Learned estimates of DFT results for real and hypothetical materials (not first-principles results)

[ML-r2SCAN] F-terminated diamond(110) covered by TiB: interface energy = -3.37 J/m²
[ML-r2SCAN] GaN(000-1) covered by ZrOs2: interface energy = 0.46 J/m²
[ML-r2SCAN] ZnS(001) covered by PtIn2: interface energy = 0.97 J/m²
[ML-r2SCAN] CaSi on O-terminated diamond(110): interface energy = -2.77 J/m²
[ML-r2SCAN] SiGe(001) covered by Ni3B: interface energy = 0.38 J/m²
[ML-r2SCAN] AuCu on Ga2AsSb(001): interface energy = 0.56 J/m²
[ML-r2SCAN] Ge(001) covered by Yb: interface energy = -1.82 J/m²
[ML-r2SCAN] Ga2AsP(110) covered by Ti2Cu3: interface energy = -0.18 J/m²